| crystal | space group | system | functional | remark | result |
|---|---|---|---|---|---|
| amorphous 81ZrO2–10.7La2O3–8.3B2O3 (mol%) | - | - | ML-r2SCAN+rVV10 | a learned potential made the glass | E 116 GPa |
| SrMn2O8 | P-3m1 | - | ML-HSE06 | - | optical permittivity ε_opt 3.5 |
| Ca8Mg2Ga4Rh3 | P3m1 | - | ML-r2SCAN | - | shear modulus G 16 GPa |
| CaV6O16 | Pm | - | ML-r2SCANh | without LO-TO splitting | highest optical phonon frequency at Γ 1088 cm⁻¹ |
| Sc2Pd5Au5 | C2/m | - | ML-r2SCAN | - | ΔEf -0.6 eV per atom |
| Mg2(O2)I2 | C2/m | (11-1) surface | ML-r2SCAN+rVV10 | - | surface energy per unit area 0.2 J m-2 |
| SnS2 | P63mc | Al on Sn's site | ML-r2SCAN+rVV10 with HSE06 band edges | further charges may be stable | (-/0) CTL above the VBM 0.7 eV |
| AgCdGaSe3 | I-42d | temperature: 300 | ML-r2SCAN+rVV10 | - | directionally averaged lattice thermal conductivity κl at 300 K for a monoisotopic composition (Peierls–Boltzmann equation, r2SCAN) 0.8 W/mK |
| Mo(111)/single-layer ZrS2 | - | - | ML-r2SCAN+rVV10 with HSE06 band edges | this method failed a lab check | Schottky barrier height for electrons 0.5 eV |
| ZrZn2 in contact with AlAs(110) | - | - | ML-r2SCAN | - | interface energy 0.6 J m-2 |
| Rh(110)/AgAlTe2(110) | - | - | ML-r2SCAN+rVV10 with HSE06 band edges | this method failed a lab check | Schottky barrier height for electrons 1.1 eV |
| Ca2OS | I-42d | - | ML-r2SCAN | - | bulk modulus B0 58 GPa |
| RhNi6Al | P4/mmm | - | ML-r2SCAN | - | ΔEf -0.2 eV per atom |
| two-layer Ti2BiTe2 slab | - | - | ML-r2SCAN+rVV10 | this method failed a lab check | interfacial work of separation 0.38 J m-2 |
| YbCuSb2 | P4/nmm | - | ML-r2SCAN | - | electron-phonon resistivity at 300 K 23 μΩ-cm |
| Ti | P63/mmc | dilute Sr solute | ML-r2SCAN | - | enthalpy of solution from the pure element 3.3 eV |
| Cu3Au(111)/single-layer PbI2 | - | - | ML-r2SCAN+rVV10 | - | energy per unit area to separate the interface into unrelaxed slabs 0.4 J m-2 |
| Li3BaHoO4 | Pc | (010) surface, from the bulk band edges | ML-HSE06 | 4f levels left out | E_vac − E_VBM 5.1 eV |
| NaHf9Sc12Sb6 | P-31m | - | ML-r2SCAN+rVV10 | - | bulk modulus B0 78 GPa |
| two-layer RuOCl2 slab | - | - | ML-r2SCAN+rVV10 | this method failed a lab check | interfacial work of separation 0.27 J m-2 |
| Cu2SiS3 | Cc | Cu migration by the vacancy mechanism, charge: 1, path: the easiest | ML-r2SCAN on a learned potential's paths | - | migration barrier 0.6 eV |
| a-ZrO2 with a crystalline Tl3VC4 overlayer, with 2 O/nm² at the interface | - | - | ML-r2SCAN | a learned potential made the glass | work per unit area to separate the interface without relaxation 2.1 J m-2 |
| Ta2AlC in contact with GaAs(001) | - | - | ML-r2SCAN | - | interface energy 0.7 J m-2 |
| K-terminated KMgF3(001) with a CuPd(110) overlayer | - | - | ML-r2SCAN+rVV10 with HSE06 band edges | - | Schottky barrier height for electrons 5.6 eV |